Estimated by a model fitted to DFT

3C-SiC, Cl_{i}-Va_{Si} / estimated HSE06 (remark: shallow levels aren't counted) / transition level above valence band (+1/0): 0.52 eV
ferroelectric orthorhombic HfO2, Ca_{Hf}-Ag_{Hf} / ML-HSE06 (remark: shallow levels aren't counted) / transition level above valence band (-3/-4): 2.16 eV